Output of a DFT surrogate for materials that may not exist (not simulated directly)

compound & symmetry & case & method & remark & result \\
\hline
amorphous Si56Al44 oxynitride with 50% N & - & - & ML-r²SCAN & a learned potential made the glass & static relative permittivity 8.1 \\
amorphous Ta₂₁.₂Ti₇.₂Zr₁.₅O₇₀.₂ & - & - & ML-r2SCAN+rVV10 & a learned potential made the glass & density ρ 6.79 g/cm^3 \\
amorphous Hf70La19P11 oxynitride with 38% N & - & - & ML-r2SCAN+rVV10 & a learned potential made the glass & E 130 GPa \\
Os-Fe-Pd-Al compound OsFePdAl & F4̄3m & - & ML-r²SCAN & - & estimated bandgap energy 0.00 eV \\
Pm-3m YAg(110) on I4/mmm Tb2O2Te(103) & - & - & ML-r2SCAN+rVV10 with HSE06 band edges & this method failed a lab check; 4f levels left out & E_c − E_F at the interface 0.21 eV \\
HgₓMg₁₋ₓTe (x = 0.5)–MgTe heterointerface on a (001) CdSe₀.₆₂₅Te₀.₃₇₅ substrate & - & - & ML-HSE06 + spin-orbit coupling & this method failed a lab check & barrier height for holes going from Hg₀.₅Mg₀.₅Te to MgTe 0.70 eV \\
YbThSi₂O₇ & C2 & - & ML-r²SCAN & - & ΔE_f -3.39 eV atom⁻¹ \\
amorphous Si₂₁.₃Ta₇.₄Al₅La₁.₈O₅₁N₁₃.₆ & - & - & an ML model of a learned potential & - & density ρ 3.92 g/cm^3 \\
hexagonal Pr(0001) on top of hexagonal CaP(101̄0) & - & - & ML-r2SCAN+rVV10 & this method failed a lab check & work of separation W_sep 1.75 J/m^2 \\
Am₃SiSe₂ & Pmmn & (110) face & ML-r²SCAN & - & work function Φ 3.19 eV \\
Ta-Ti-Nb-Mo compound Ta₃Ti₃NbMo₂ & C2/m & - & ML-r²SCAN & - & bare plasma frequency ω_pl 3.83 eV \\
Zr5Ge3 on Si(111), with segregated W & - & - & ML-r2SCAN with HSE06 band edges & this method failed a lab check & E_c − E_F at the interface 0.33 eV \\